Estimated by a model fitted to DFT

We ran ML-predicted r2SCAN+rVV10 on CoGa (110) [Pm-3m] grown on BaTiF6 (11-20) [R-3m] (remark: this method failed a lab check: work of separation) and found that its ideal work of separation is 0.39 J m-2.
We ran ML-predicted r2SCAN+rVV10 on NaTaO3 (010) (orthorhombic perovskite type) covered by Ag (111) (remark: this method failed a lab check: a work of adhesion's change between two substrates) and found that its ideal work of separation is 0.52 J m-2.